Estimated by a model fitted to DFT

compound; space group; system; theory; result
alpha-quartz SiO2; P3221; N_O substitutional defect and Al occupying one Si site on neighbouring sites; ML-predicted HSE06; energy lowering upon pairing, Al_Si(-1) + N_O(0) → Al_Si–N_O(-1) -0.15 eV
hexagonal La2O3; -; one Y atom in place of a host La atom adjacent to the Na-on-La substitution; ML-estimated HSE06; E_B (neutral) 0.35 eV
α-Al2O3; -; Be at an Al site next to C on the O site; ML-estimated HSE06; energy lowering upon pairing, Be_Al(-1) + C_O(-2) → Be_Al–C_O(-3) -0.69 eV
rutile TiO2; P42/mnm; one C atom in an interstitial position as a nearest neighbour of a single F atom replacing O; estimated HSE06; binding energy of the -2 complex 0.34 eV
3C-SiC; F-43m; one Ni atom in an interstitial position and a single P atom replacing Si on neighbouring sites; ML-predicted HSE06; Fermi-level-dependent binding energy at the conduction band's bottom 0.06 eV
β-Ga2O3; -; Lu_Ga-Si_Ga complex; ML-HSE06; binding energy for Lu_Ga(0) + Si_Ga(+1) → Lu_Ga–Si_Ga(+1) 0.08 eV
wurtzite GaN; P63mc; Hf-on-Ga substitution with substitutional Sn on the Ga site as its nearest neighbour; ML-predicted HSE06; binding energy (positive if they attract) (Hf_Ga(+1) + Sn_Ga(+1) → Hf_Ga–Sn_Ga(+2)) -0.45 eV
crystalline InGaZnO4, with Ga and Zn ordered in rows; -; Mn substituting for Ga paired with Ti substituting for In; estimated HSE06; binding energy (positive if they attract) (Mn_Ga(0) + Ti_In(+1) → Mn_Ga–Ti_In(+1)) 0.1 eV
monoclinic HfO2; P21/c; nearest-neighbour pair of Be occupying one Hf site and a single F interstitial; ML-estimated HSE06; binding energy (positive if they attract) (Be_Hf(0) + F_i(-1) → Be_Hf–F_i(-1)) 1.98 eV
zinc-blende SiGe; F-43m; P on Ge's site next to vanadium (V, which isn't a vacancy) on Si's site, an ordered alloy; ML-estimated HSE06; association energy (positive = bound) for P_Ge^{•} + vanadium_Si′ ⇌ (P_Ge-vanadium_Si)^{×} 0.83 eV
zinc-blende ZnSe; -; Cl on Se's site next to Y on Zn's site; ML-HSE06; energy gain upon Cl_Se(+1) + Y_Zn(+1) + 2 e⁻ → Cl_Se–Y_Zn(0) 0.17 eV
cubic In2O3; -; Fe_i-Mn_i pair; estimated HSE06; reaction energy gain for Fe_i(+2) + Mn_i(+3) → Fe_i–Mn_i(+5) -1.46 eV
diamond cubic Si; Fd-3m; interstitial F next to interstitial Si; ML-HSE06; complex binding energy for total charge +1 1.98 eV
In0.5Ga0.5As, with In and Ga in alternate (001) planes (the real alloy is mostly random); -; complex of Ti on the Ga site and the Ga vacancy; ML-predicted HSE06; pair binding energy (Ti_Ga(+1) + v_Ga(-1) → Ti_Ga–v_Ga(0)) 0.44 eV
α-SnO; -; Be in place of one Sn atom next to Ga replacing a Sn atom; ML-predicted HSE06; binding energy in the neutral charge state 0.2 eV
wurtzite AlN; -; interstitial Fe beside B substituting for Al; estimated HSE06; stabilization energy of the pair in B_Al(0) + Fe_i(+2) → B_Al–Fe_i(+2) 1.35 eV
2H-MoS2; -; Ta on Mo's site next to Zn on Mo's site; surrogate HSE06; binding energy evaluated at the conduction band's bottom -1.2 eV
wurtzite ZnO; -; Zr at a Zn site paired with a K_i interstitial; ML-HSE06; neutral binding energy -0.89 eV
BN; F-43m; Li at a site normally held by B next to a vacancy on the N sublattice; estimated HSE06; pair binding energy at total charge -1 3.58 eV
zinc-blende GaAs; -; first-neighbour pair formed by the N interstitial and an interstitial Mn atom; surrogate HSE06; energy gain upon Mn_i(+2) + N_i(0) → Mn_i–N_i(+2) 0.98 eV
rutile GeO2; -; single Ag atom replacing Ge as a nearest neighbour of Cu substituting for Ge; ML-estimated HSE06; binding energy (positive if they attract) (Ag_Ge(-3) + Cu_Ge(-2) → Ag_Ge–Cu_Ge(-5)) -1.51 eV
bulk 2H-WS2; -; Si replacing a W atom paired with a Be atom at an interstitial site; surrogate HSE06; binding energy with the Fermi level at the valence band's top 1.74 eV
C; Fd-3m; substitutional Au on the C sublattice paired with an O_C substitution; estimated HSE06; pair binding energy (Au_C(-2) + O_C(-1) → Au_C–O_C(-3)) 3.79 eV
HfZrO4; Pc; Sc at a site normally held by Zr with S substituting for O as its nearest neighbour, an ordered alloy; ML-estimated HSE06; charge-neutral pair binding energy 1.31 eV
diamond-cubic Ge; -; B on Ge's site next to interstitial Cu; ML-predicted HSE06; equilibrium binding energy at mid-gap 0.39 eV
zinc-blende ZnTe; -; empty Te lattice site in the first coordination shell of substitutional Be on the Zn site; ML-estimated HSE06; charge-conserving binding energy for Be_Zn(0) + v_Te(0) → Be_Zn–v_Te(0) 0.09 eV
zinc-blende InP; -; Si on In's site next to interstitial K; surrogate HSE06; charge-neutral pair binding energy -0.33 eV
tetragonal SrTiO3; -; one F atom in an interstitial position with the N interstitial as its nearest neighbour; estimated HSE06; binding energy (positive if they attract) (F_i(0) + N_i(+3) → F_i–N_i(+3)) 0.44 eV
β-Si3N4; -; Ca_Si substitutional defect and one Se atom in place of a host N atom on neighbouring sites; estimated HSE06; binding energy (positive if they attract) (Ca_Si(-1) + Se_N(+1) → Ca_Si–Se_N(0)) 1.32 eV
rock-salt MgO; -; In occupying one Mg site paired with As substituting for Mg at nearest-neighbour distance; ML-estimated HSE06; energy gain upon As_Mg(+3) + In_Mg(+1) → As_Mg–In_Mg(+4) -1.15 eV